Estimated by a model fitted to DFT

- film of hexagonal Tb(0001) on cubic ZrN(100): ML-estimated r2SCAN+rVV10 W_sep 2.38 J/m^2